Estimates for ideal, clean interfaces

HfS2(0001) covered by AuI(001) by ML-estimated r2SCAN+rVV10 -> work of separation 0.22 J/m²
NiMnSb(111) covered by Pd2B(110) by ML-estimated r2SCAN+rVV10 -> work of separation 3.08 J/m²
YPt3(111) covered by YPd3(111) by ML-estimated r2SCAN+rVV10 -> work of separation 3.82 J/m²
Co(0001) on VN(110) (rock salt structure) by ML-estimated r2SCAN+rVV10 (remark: this method has passed no lab check, and failed one on pairs that react) -> work of separation 3.73 J/m²
Ba3SnO(100) covered by PrPt2(100) by ML-estimated r2SCAN+rVV10 -> work of separation 2.24 J/m²
IrSi(011) covered by Ru2B3(10-12) by ML-estimated r2SCAN+rVV10 -> work of separation 3.63 J/m²
YSe(100) covered by Zr3Te(100) by ML-estimated r2SCAN+rVV10 -> work of separation 1.66 J/m²
LiH(100) covered by Ta2Si(211) by ML-estimated r2SCAN+rVV10 (remark: this method failed a lab check: work of separation) -> work of separation 1.25 J/m²
Pnma Cr3C2(100) on I-42d AgAlS2(101) by ML-estimated r2SCAN+rVV10 (remark: this method failed a lab check: work of separation) -> work of separation 2.25 J/m²
Fm-3m Na2O(111) on F-43m BAs(110) by ML-estimated r2SCAN+rVV10 -> work of separation 0.38 J/m²
Ar(100) covered by LiCl(100) by ML-estimated r2SCAN+rVV10 -> work of separation 0.14 J/m²
HfSe2(0001) covered by RhSi(111) by ML-estimated r2SCAN+rVV10 (remark: this method failed a lab check: work of separation) -> work of separation 1.33 J/m²